At the ML-r²SCAN+rVV10 level, Rb2TlPd6S9 [Cm] shows an isotopically pure average lattice thermal conductivity at 300 K (r2SCAN, BTE) of 1.10 W m-1 K-1.
According to ML-r2SCAN, the calcium zinc fluoride CaZnF₄ [#15] (at 300 K) has a lattice thermal conductivity without isotope scattering of 2.97 W m-1 K-1.
At the ML-r²SCAN+rVV10 level, ZnInAlS4 [C2/m] (at 300 K) shows a lattice thermal conductivity without isotope scattering of 5.3 W m-1 K-1.
At the ML-r2SCAN level, the magnesium zinc selenide MgZn₃Se₄ [#121] (at 300 K) shows a lattice thermal conductivity without isotope scattering of 13.8 W m-1 K-1.
At the ML-r2SCAN level, KNaLaUO₇ [#11] shows an isotopically pure average lattice thermal conductivity at 300 K (r2SCAN, BTE) of 1.76 W m-1 K-1.
At the ML-r2SCAN level, CrPO₂F₂ [#72] (at 300 K) shows a lattice thermal conductivity without isotope scattering of 5.6 W m-1 K-1.
At the ML-r2SCAN level, Bi2GeS5 [Cmc21] (at 300 K) shows a lattice thermal conductivity without isotope scattering of 0.84 W m-1 K-1.
At the ML-r²SCAN+rVV10 level, the aluminum tin oxide Al₂Sn₄O₁₁ [#2] shows an isotopically pure average lattice thermal conductivity at 300 K (r2SCAN, BTE) of 15.1 W m-1 K-1.
At the ML-r2SCAN level, the nickel scandium indium sulfide NiScInS₄ [#74] (at 300 K) shows a lattice thermal conductivity without isotope scattering of 7.0 W m-1 K-1.
At the ML-r²SCAN+rVV10 level, Ga2Si3Se2O6 [P21] (at 300 K) shows a lattice thermal conductivity without isotope scattering of 4.0 W m-1 K-1.
At the ML-r2SCAN level, the lithium molybdenum oxide Li₄MoO₅ [#30] (at 300 K) shows a lattice thermal conductivity without isotope scattering of 6.4 W m-1 K-1.
At the ML-r²SCAN+rVV10 level, titanium nitride fluoride [#123] (at 300 K) shows a lattice thermal conductivity without isotope scattering of 10.7 W m-1 K-1.
According to ML-r2SCAN, As2PN3O14 [Amm2] has an isotopically pure average lattice thermal conductivity at 300 K (r2SCAN, BTE) of 1.69 W m-1 K-1.
At the ML-r2SCAN level, GaReO5 [Pnma] (at 300 K) shows a lattice thermal conductivity without isotope scattering of 1.60 W m-1 K-1.
At the ML-r2SCAN level, the scandium molybdenum silicide ScMoSi₆₂ [#160] (at 300 K) shows a lattice thermal conductivity without isotope scattering of 16.9 W m-1 K-1.
According to ML-r2SCAN, the ytterbium hafnium oxide Yb₄Hf₃O₁₂ [#2] has an isotopically pure average lattice thermal conductivity at 300 K (r2SCAN, BTE) of 4.5 W m-1 K-1.
At the ML-r2SCAN level, NbRhGe [F-43m] (at 300 K) shows a lattice thermal conductivity without isotope scattering of 35 W m-1 K-1.
According to ML-r2SCAN, MgSnTeO₆ [#150] (at 300 K) has a lattice thermal conductivity without isotope scattering of 9.3 W m-1 K-1.
At the ML-r²SCAN+rVV10 level, MgCoCuSnS₄ [#2] shows an isotopically pure average lattice thermal conductivity at 300 K (r2SCAN, BTE) of 2.21 W m-1 K-1.
At the ML-r2SCAN level, Cd₂SnGe₆Te₁₆Pb₇ [#5] shows an isotopically pure average lattice thermal conductivity at 300 K (r2SCAN, BTE) of 0.40 W m-1 K-1.
At the ML-r2SCAN level, Yb₂P₂O₇ [#12] (at 300 K) shows a lattice thermal conductivity without isotope scattering of 2.64 W m-1 K-1.
At the ML-r2SCAN level, Sr₂CdB₆O₁₂ [#111] (at 300 K) shows a lattice thermal conductivity without isotope scattering of 4.3 W m-1 K-1.
According to ML-r2SCAN, SrYMnIn₃S₇ [#11] (at 300 K) has a lattice thermal conductivity without isotope scattering of 0.87 W m-1 K-1.
According to ML-r²SCAN+rVV10, the mercury zinc telluride HgZnTe₂ [#115] has an isotopically pure average lattice thermal conductivity at 300 K (r2SCAN, BTE) of 1.45 W m-1 K-1.
According to ML-r2SCAN, Ca2MgAs2 [Cmc21] (at 300 K) has a lattice thermal conductivity without isotope scattering of 2.98 W m-1 K-1.
According to ML-r²SCAN+rVV10, Pt3As2S8 [C2] (at 300 K) has a lattice thermal conductivity without isotope scattering of 5.9 W m-1 K-1.
At the ML-r²SCAN+rVV10 level, Sr₃Se₂S [#139] (at 300 K) shows a lattice thermal conductivity without isotope scattering of 9.0 W m-1 K-1.
According to ML-r2SCAN, the potassium rubidium ruthenium oxide K₈Rb₄Ru₃O₁₂ [#12] has an isotopically pure average lattice thermal conductivity at 300 K (r2SCAN, BTE) of 0.89 W m-1 K-1.
At the ML-r2SCAN level, the calcium hafnium zirconium oxide Ca₄HfZrO₈ [#55] (temperature: 300) shows an isotopically pure average lattice thermal conductivity at 300 K (r2SCAN, BTE) of 7.0 W m-1 K-1.
At the ML-r²SCAN+rVV10 level, Na2CoS2 [Ibam] (at 300 K) shows a lattice thermal conductivity without isotope scattering of 1.88 W m-1 K-1.
According to ML-r²SCAN+rVV10, CdZnSeS [R3m] has an isotopically pure average lattice thermal conductivity at 300 K (r2SCAN, BTE) of 8.2 W m-1 K-1.
At the ML-r²SCAN+U level, AlSb₂Mo₃Pb₃O₁₈ [#2] (at 300 K) shows a lattice thermal conductivity without isotope scattering of 1.40 W m-1 K-1.